Surrogate-model predictions

Ga(001) covered by Ru7B3(0001); ML-r²SCAN+rVV10; work of separation 4 J/m²
P4/mmm NbIr(110) on C2/m Lu2Si2O7(110); ML-r²SCAN+rVV10 (remark: this method failed a lab check: work of separation); work of separation 1.8 J/m²
Fm-3m LaH2(111) on P-3m1 HfTe2(0001); ML-r²SCAN+rVV10; work of separation 1.5 J/m²
Ag2BaS2(10-11) covered by Ni(111); ML-r²SCAN+rVV10 (remark: this method failed a lab check: work of separation); work of separation 1.4 J/m²
Zr(0001) on top of tugarinovite-type WO2(100); ML-r²SCAN+rVV10 (remark: this method has passed no lab check, and failed one on pairs that react); work of separation 3.4 J/m²
RbTmS2(0001) covered by Mo3Ga(110); ML-r²SCAN+rVV10 (remark: this method failed a lab check: work of separation); work of separation 0.5 J/m²
Pm-3m TiRu(100) on Pm-3m TbZn(111); ML-r²SCAN+rVV10; work of separation 4 J/m²
ZnSnAs2(110) covered by YAg(100); ML-r²SCAN+rVV10 (remark: this method failed a lab check: work of separation); work of separation 2.6 J/m²
HfSiO4(101) covered by ScGe(111); ML-r²SCAN+rVV10 (remark: this method failed a lab check: work of separation); work of separation 1.7 J/m²
InTe(100) covered by CrB4(100); ML-r²SCAN+rVV10; work of separation 2.6 J/m²
Ni3C(01-12) covered by PdHg(101); ML-r²SCAN+rVV10; work of separation 3.1 J/m²
Fd-3m Ge(111) on F-43m AlP(111)A; ML-r²SCAN+rVV10; work of separation 1.6 J/m²
Bi12GeO20(100) covered by Ca4As2O(001); ML-r²SCAN+rVV10; work of separation 1.1 J/m²
P63/mmc Nb2AlC(10-10) on R-3m CuRhO2(10-14); ML-r²SCAN+rVV10 (remark: this method failed a lab check: work of separation); work of separation 3.6 J/m²
K3OI(100) covered by SrHg(100); ML-r²SCAN+rVV10 (remark: this method failed a lab check: work of separation); work of separation 0.7 J/m²
hexagonal CdSe(10-10) covered by CuAl2(110); ML-r²SCAN+rVV10 (remark: this method failed a lab check: work of separation); work of separation 1 J/m²
In6S7(001) covered by HoN(100); ML-r²SCAN+rVV10; work of separation 0.7 J/m²
Pm-3m ThRh3(100) on P4/mmm TiAl(001); ML-r²SCAN+rVV10; work of separation 7.1 J/m²
Co2AlSi2(01-11) covered by NbRh3(100); ML-r²SCAN+rVV10; work of separation 4.9 J/m²
I4/m Ti4O5(100) on P-4m2 InGaSb2(001) [zincblende (100)]; ML-r²SCAN+rVV10 (remark: this method failed a lab check: work of separation); work of separation 1.6 J/m²
Pnma ZrPtGe(001) on P63/m Nb3S4(11-20); ML-r²SCAN+rVV10; work of separation 1.6 J/m²
TiB2(10-12) covered by Ag(110); ML-r²SCAN+rVV10; work of separation 2.5 J/m²
RbGeI3(100) covered by TiC(100); ML-r²SCAN+rVV10 (remark: this method failed a lab check: work of separation); work of separation 0.4 J/m²
Pna21 ZnCl2(100) on C2/m Ga2O3(100); ML-r²SCAN+rVV10; work of separation 0.6 J/m²